A fitted model's guesses for real and hypothetical materials (not calculations)

Within ML-r2SCAN, the (1 0 -1) surface plane of AlHfO2(BO3) in C2/c (from the bulk band edges) is found to have a valence band maximum below the vacuum level of 7.70 eV. Within ML-r2SCAN, the (10-2) surface of CuFeO(AsO4) in P21/c (from the bulk band edges) is found to have a valence band maximum below the vacuum level of 7.10 eV. Within ML-r2SCAN, the (11-21) surface plane of W(NO3)2 in P-6 (from the bulk band edges) is found to have a valence band maximum below the vacuum level of 7.81 eV. Within ML-HSE06, the (1 1 1) surface plane of SrZn3O4 in Cmc21 (from the bulk band edges) is found to have a valence band maximum below the vacuum level of 5.68 eV. Within ML-HSE06, the (0 1 1) surface plane of K2MnBr3Cl3 in P21/c (from the bulk band edges) is found to have a valence band maximum below the vacuum level of 7.09 eV. Within ML-r2SCAN, the (1 0 3) surface plane of GaB4P5 in Imm2 (from the bulk band edges) is found to have a valence band maximum below the vacuum level of 5.36 eV. The (10-1) surface of CdGa2O4 in P21/c (from the bulk band edges) was studied in ML-r2SCAN, where its valence band maximum below the vacuum level equals 7.43 eV. The (1 1 0) surface plane of SrMo2O7 in P21/c (from the bulk band edges) was studied in ML-r2SCAN, where its valence band maximum below the vacuum level equals 8.00 eV. Within ML-r2SCAN, the (0 0 1) surface plane of Sr2Li3ZrAlF14 in Pccm (from the bulk band edges) is found to have a valence band maximum below the vacuum level of 8.73 eV. Within ML-r2SCAN, the (0 0 1) surface plane of Ti9SnO20 in C2/m (from the bulk band edges) is found to have a valence band maximum below the vacuum level of 7.16 eV. The (1 0 0) surface plane of Ca2BiIrO6 in P21/c (from the bulk band edges) was studied in ML-HSE06, where its valence band maximum below the vacuum level equals 4.30 eV. The (010) surface of Ca7NbSi2N9 in P21/m (from the bulk band edges) was studied in ML-r2SCAN, where its valence band maximum below the vacuum level equals 2.73 eV. Within ML-HSE06, the (001) surface of CsSc(SeO3)2 in Pnma (from the bulk band edges) is found to have a valence band maximum below the vacuum level of 6.67 eV. Within ML-HSE06, the (0 2 1) surface plane of YOF (yttrium oxyfluoride) in P21/c (from the bulk band edges) is found to have a valence band maximum below the vacuum level of 7.40 eV. Within ML-HSE06, the (2-1-13) surface plane of Ba9Y2Si6O24 in R-3 (from the bulk band edges) is found to have a valence band maximum below the vacuum level of 6.22 eV. Within ML-r2SCAN, the (111) surface of SiO2 in Fd-3m (from the bulk band edges) is found to have a valence band maximum below the vacuum level of 10.04 eV.